Estimates for ideal, clean interfaces

## BaTe2(100) covered by Ni2In3(0001)
surrogate r²SCAN+rVV10 results
remark: this method failed a lab check: work of separation
work of separation per unit area: 1.1 J/m²